Wherever a method is named below, the value is a machine-learned estimate of what it would give, not a calculation or measurement. Some random noise has been added.

Evaluating the energy of segregation (dopant at the optimal interface site minus dopant in the semiconductor) for an extra B atom between lattice sites at the interface of Si(111) with an overlayer of HfNi2Si2 (remark: an idealized interface) with ML-predicted DFT-r2SCAN gives about -3.58 eV.
ML-predicted DFT-r2SCAN puts the dopant segregation energy (best interface site relative to the semiconductor interior, negative if the interface is preferred) for an interstitial Ti atom at an interface site in the Cu/Ge(110) stack (remark: an idealized interface) at about -2.0 eV.
Going by ML-predicted DFT-r2SCAN, the dopant segregation energy (positive if the dopant prefers the semiconductor interior to every interface site) for the Fe interstitial placed at the YZn (relaxed from COD 1541248)-on-Si(001) interface (remark: an idealized interface) should be -2.7 eV.
Going by ML-predicted DFT-r2SCAN, the segregation energy (minimum dopant energy over interface sites minus its energy within the semiconductor) for Hf at an interstitial site at the buried interface of a-HfTiO4-covered Si(001) (remark: an idealized interface; a learned potential made the glass) should be about -3.1 eV.
Question: For substitutional Sn on the Ge site at the Ge(001) face beneath a layer of Mo3Ge (remark: an idealized interface), what is the interfacial segregation energy in ML-predicted DFT-r2SCAN? Answer: about 0.34 eV.
The predicted segregation energy per dopant atom for one As atom in place of a host Si atom located at the Si(111)/La (fcc) boundary (remark: an idealized interface), using ML-predicted DFT-r2SCAN, is -0.6 eV.
This section concerns the Cr/Ge(111) heterointerface hosting a substitutional Ga atom (remark: an idealized interface), whose dopant segregation energy in ML-predicted DFT-r2SCAN is about -0.38 eV.
The value we adopt for the ML-predicted DFT-r2SCAN dopant segregation energy of the VSi2/Si(110) interface with Sb occupying one Si site (remark: an idealized interface) is -0.8 eV.
The dopant segregation energy for an interface between CoSi2 and Si(111) containing S on the Si sublattice (remark: an idealized interface), according to ML-predicted DFT-r2SCAN, is -1.5 eV.
The segregation energy (negative when the best interface site is more stable than a site inside the semiconductor) for the C-on-Ge substitution where Zr5Si3 (Mn5Si3 type) meets Ge(110) (remark: an idealized interface), according to ML-predicted DFT-r2SCAN, is -0.7 eV.
Entry for Sn on the Si sublattice at an interface site in the TaB/SiGe(110) stack (remark: an idealized interface): ML-predicted DFT-r2SCAN interface segregation energy = 0.06 eV.
In ML-predicted DFT-r2SCAN, the dopant segregation energy (best interface site relative to the semiconductor interior, negative if the interface is preferred) associated with a substitutional S atom at the buried interface of Hf3Si2 (U3Si2 type)-covered Si(001) (remark: an idealized interface) is -2.9 eV.
Checked the ML-predicted DFT-r2SCAN segregation energy (negative when the best interface site is more stable than a site inside the semiconductor) for a single H interstitial at the buried interface of Cr-covered SiGe(001) (remark: an idealized interface) and got -1.4 eV.
In the case of substitutional N on the Ge site where PtGa2 meets Ge(111) (remark: an idealized interface), the minimum segregation energy (interface minus semiconductor interior, at the most favourable site) from ML-predicted DFT-r2SCAN is -0.3 eV.
With exchange and correlation described by ML-predicted DFT-r2SCAN, the best-site segregation energy for interstitial C at an interface site in the PtGe2/Ge(001) stack (remark: an idealized interface) is -2.5 eV.
